Output of a DFT surrogate (not simulated directly)

Formula	Functional	Remark	Work of separation [J/m²]
film of cubic CdSe (110) on RbAlTe$_{2}$ (101) (I-42d), fit 2	ML-r2SCAN+rVV10	this method failed a lab check	0.42